A fitted model's guesses for possibly hypothetical materials (not first-principles results).

[ML-r²SCAN] SrLa4Si3O13(0001) surface (P-3): ionization energy = 5.06 eV